Predictions of a model fitted to DFT for real and hypothetical materials (not first-principles results).

## monolayer PtTe2 on Re(10-10)
ML-r²SCAN+rVV10 results
unrelaxed work of separation: 2.49 J/m²